Machine-learning estimates, not calculations

According to surrogate r²SCAN+rVV10, zircon-type HfSiO<sub>4</sub>(101) with a fluorite-type NiSi<sub>2</sub>(110) overlayer (remark: this method failed a lab check: work of separation) has a work of interfacial separation of 0.9 J/m^2.
According to surrogate r²SCAN+rVV10, I-42d ZnGeAs2(100) on P-4m2 Si3Ge(110) [diamond structure (100)] has a work of interfacial separation of 2.9 J/m^2.
At the surrogate r²SCAN+rVV10 level, orthorhombic Sr<sub>2</sub>PdO<sub>3</sub>(101) with a cubic Cu<sub>3</sub>Au(110) overlayer (remark: this method failed a lab check: work of separation) shows a work of interfacial separation of 1.6 J/m^2.
At the surrogate r²SCAN+rVV10 level, Ru(0001) on Li2O(111) (antifluorite structure) (remark: this method failed a lab check: a work of adhesion's change between two substrates) shows a work of separation (WoS) of 0.8 J/m^2.
At the surrogate r²SCAN+rVV10 level, tetragonal Ba<sub>2</sub>Nb<sub>5</sub>O<sub>9</sub>(001) with a rhombohedral B<sub>13</sub>C<sub>2</sub>(01-15) overlayer shows a work of interfacial separation of 2.1 J/m^2.
According to surrogate r²SCAN+rVV10, hexagonal Hf(10-10) with a monoclinic Pd<sub>5</sub>B<sub>2</sub>(100) overlayer has a work of interfacial separation of 4.8 J/m^2.
At the surrogate r²SCAN+rVV10 level, cubic Nb<sub>3</sub>Pt(110) with a rock-salt HgPo(110) overlayer shows a work of interfacial separation of 2.9 J/m^2.
According to surrogate r²SCAN+rVV10, rutile RuO<sub>2</sub>(100) with a monoclinic TaSb<sub>2</sub>(001) overlayer has a work of interfacial separation of 3.8 J/m^2.
According to surrogate r²SCAN+rVV10, I4/mcm Ni2B(211) on I4/mcm Pt3Ge(211) has a work of interfacial separation of 3.7 J/m^2.
According to surrogate r²SCAN+rVV10, P63/mmc Ru(10-10) on I-42d AgGaSe2(110) (remark: this method failed a lab check: work of separation) has a work of interfacial separation of 2.5 J/m^2.
According to surrogate r²SCAN+rVV10, orthorhombic Ti<sub>6</sub>Ge<sub>5</sub>(110) with a hexagonal Cr<sub>2</sub>AlC(0001) overlayer has a work of interfacial separation of 4.7 J/m^2.
According to surrogate r²SCAN+rVV10, orthorhombic Ag<sub>3</sub>AsS<sub>4</sub>(110) with a hexagonal ZnO(10-10) overlayer has a work of interfacial separation of 0.7 J/m^2.
At the surrogate r²SCAN+rVV10 level, tetragonal BaO<sub>2</sub>(001) with a tetragonal RbN<sub>3</sub>(001) overlayer shows a work of interfacial separation of 0.4 J/m^2.
At the surrogate r²SCAN+rVV10 level, cubic SrO(100) with a rhombohedral Y<sub>2</sub>C(10-14) overlayer (remark: this method failed a lab check: work of separation) shows a work of interfacial separation of 1.7 J/m^2.
At the surrogate r²SCAN+rVV10 level, cubic TmMg(110) with a TaN(10-11) (P-62m) overlayer shows a work of interfacial separation of 3.2 J/m^2.
At the surrogate r²SCAN+rVV10 level, CrB-type TaB(111) with a hexagonal MnAs(10-10) overlayer shows a work of interfacial separation of 2.5 J/m^2.